Estimates for ideal, clean interfaces

- orthorhombic CdP2 (010)/tetragonal HfO2 (001) interface: estimated r²SCAN+rVV10 work of separation 0.6 J/m²